Surrogate-model predictions

surrogate HSE06 hybrid DFT gives the Zn–K complex (Zn(Sn)–K(i)) in rutile SnO2 [P42/mnm, No. 136] a binding energy (positive if they attract) (Fermi level at mid-gap) of 1.38 eV.

ML-predicted HSE06 hybrid DFT gives the Be–H complex (Be(i)–H(i)) in hexagonal GaN a binding energy (positive if they attract) (Be_i(+2) + H_i(-1) → Be_i–H_i(+1)) of 2.06 eV.

surrogate HSE06 hybrid DFT predicts that the Ga–Se complex (Ga(Si)–Se(Si)) in diamond cubic Si [Fd-3m, No. 227] has a binding energy (positive if they attract) (Ga_Si(-1) + Se_Si(+1) → Ga_Si–Se_Si(0)) of 0.99 eV.

ML-HSE06 hybrid DFT predicts that the N–Sc complex (N(O)–Sc(Ge)) in alpha-quartz GeO2 has a binding energy (positive if they attract) (N_O(0) + Sc_Ge(-1) → N_O–Sc_Ge(-1)) of -0.15 eV.

ML-estimated HSE06 hybrid DFT gives the Ta–N complex (Ta(Sn)–N(i)) in romarchite (SnO) a binding energy (positive if they attract) (between neutral defects) of 1.36 eV.

ML-HSE06 hybrid DFT predicts that the Ca–P complex (Ca(Zn)–P(Zn)) in ZnTe [F-43m, No. 216] has a binding energy (positive if they attract) (Fermi level at the valence band's top) of 0.31 eV.

surrogate HSE06 hybrid DFT gives the K–Fe complex (K(Ge)–Fe(i)) in diamond-cubic Ge a binding energy (positive if they attract) (between neutral defects) of 1.22 eV.

ML-estimated HSE06 hybrid DFT predicts that the Si–N complex (Si(N)–N(i)) in wurtzite AlN [P63mc, No. 186] has a binding energy (positive if they attract) (Si_N(-1) + N_i(-1) → Si_N–N_i(-2)) of 0.36 eV.

estimated HSE06 hybrid DFT predicts that a S substitutional on O adjacent to interstitial vanadium in cuprite Cu2O has a binding energy (positive if they attract) (S_O(0) + vanadium_i(+2) → S_O–vanadium_i(+2)) of 0.07 eV.

ML-HSE06 hybrid DFT gives the Co–Co complex (Co(i)–Co(i)) in β-SiC a binding energy (positive if they attract) (Co_i(+2) + Co_i(+2) → Co_i–Co_i(+4)) of -1.39 eV.

ML-predicted HSE06 hybrid DFT predicts that Hf on Al's site next to interstitial C in α-Al2O3 [R-3c] has a binding energy (positive if they attract) (Hf_Al(+1) + C_i(-2) → Hf_Al–C_i(-1)) of 2.52 eV.

surrogate HSE06 hybrid DFT gives the Hf–vacancy complex (Hf(Ca)–Vac(F)) in CaF2 [Fm-3m, No. 225] a binding energy (positive if they attract) (between neutral defects) of 0.99 eV.

surrogate HSE06 hybrid DFT predicts that the C–N complex (C(W)–N(Se)) in 2H-WSe2 has a binding energy (positive if they attract) (C_W(-2) + N_Se(-1) → C_W–N_Se(-3)) of -1 eV.

ML-estimated HSE06 hybrid DFT predicts that the Sr–Ni complex (Sr(Ga)–Ni(i)) in beta-Ga2O3 has a binding energy (positive if they attract) (Fermi level at mid-gap) of 1.08 eV.

ML-HSE06 hybrid DFT gives the Mg–W complex (Mg(B)–W(B)) in cubic BAs [F-43m, No. 216] a binding energy (positive if they attract) (Mg_B(-1) + W_B(+1) → Mg_B–W_B(0)) of 0.52 eV.

ML-estimated HSE06 hybrid DFT predicts that the Zn–Zn complex (Zn(Si)–Zn(Si)) in alpha-quartz SiO2 has a binding energy (positive if they attract) (Zn_Si(0) + Zn_Si(+1) → Zn_Si–Zn_Si(+1)) of 1.89 eV.